Neural-network predictions

Task: estimate the ML-r2SCAN+rVV10 result for CaF$_{2}$(111) covered by Re(0001) (remark: this method failed a lab check).
Answer: ideal work of separation (W$_{sep}$) 0.53 J/m2

Q: What does ML-HSEsol give for Ca$_{8}$Y$_{7}$Bi$_{8}$TmO$_{32}$ (C2/m, #12)?
A: The formation enthalpy is -2.65 eV/atom.

Q: What does ML-r2SCAN meta-GGA give for a dilute Ba solute in Ru (Im-3m)?
A: The enthalpy of dissolution of the solute from its elemental form is 5.72 eV.

Task: estimate the ML-r2SCAN meta-GGA result for a-Si$_{0.46}$Al$_{0.21}$Zr$_{0.18}$Ti$_{0.15}$O$_{1.895}$ (remark: a learned potential made the glass).
Answer: DC dielectric constant 8.3

Task: estimate the ML model of the study of adsorption in HSE06+D4 (starting from r2SCAN's structures) result for a (001)-oriented surface of LS2 (P2$_{1}$/c, #14).
Answer: energy change on hydrogen adsorption using the HSE06 hybrid functional with Grimme's D4 dispersion 2.00 eV

Q: What does ML-r2SCAN and HSE06 give for GdScO3 (Cm)?
A: The static dielectric constant ε$_{0}$ is 19.3.

Task: estimate the ML-r2SCAN+rVV10 with HSE06 band edges result for a PrH$_{2}$(111) [Fm$\bar{3}$m]/SiGe(110) [F$\bar{4}$3m] Schottky contact (remark: this method failed a lab check; 4f levels left out).
Answer: Schottky barrier to the conduction band 0.78 eV

Task: estimate the ML-r2SCAN with HSE06 band edges result for Bi on Cu's site in BiCuSe2O8 (P-1) (remark: further charges may be stable).
Answer: ε(0/1+) − E$_{v}$ 1.56 eV

Q: What does ML-r2SCAN meta-GGA give for AgCd$_{2}$InSe$_{4}$ (I$\bar{4}$2m, #121)?
A: The electronic part of the relative permittivity (ε$_{el}$) is 7.38.

Task: estimate the ML-r2SCAN meta-GGA result for Ir$_{4}$BrO$_{4}$F$_{3}$ (P4$_{2}$/m, #84).
Answer: formation enthalpy -0.92 eV/atom

Task: estimate the ML-HSE06 hybrid DFT result for C incorporated on the Si sublattice (CSi) in Ba$_{2}$SiSe$_{4}$ (P2$_{1}$/m, #11) (remark: further charges may be stable).
Answer: ε(0/1+) − E$_{v}$ 0.54 eV

Q: What does ML-r2SCAN meta-GGA give for palladium in hexagonal close-packed cobalt at 400 K?
A: The grain boundary segregation free energy is -0.27 eV.

Task: estimate the ML-r2SCAN+rVV10 result for an Ag$_{2}$O$_{3}$(010) [Fdd2]/GdAlO$_{3}$(001) [Pnma] junction (remark: this method failed a lab check).
Answer: separation work 2.53 J/m2

Q: What does ML-r2SCAN+rVV10 with HSE06 band edges give for an Al$_{5}$C$_{3}$N(0001) [P6$_{3}$/mmc]/InF$_{3}$(01$\bar{1}$2) [R$\bar{3}$c] stack?
A: The ΔE$_{v}$ (Al$_{5}$C$_{3}$N relative to InF$_{3}$) is 5.46 eV.

Q: What does ML-r2SCAN with HSE06 band edges give for S on F's site in CaPb3F8 (Pm-3m) (remark: further charges may be stable)?
A: The ε(0/1+) − E$_{v}$ is 2.08 eV.

Task: estimate the ML-r2SCAN meta-GGA result for a-Si$_{0.73}$Y$_{0.22}$Ti$_{0.05}$O$_{1.89}$ (remark: a learned potential made the glass).
Answer: formation energy -3.11 eV/atom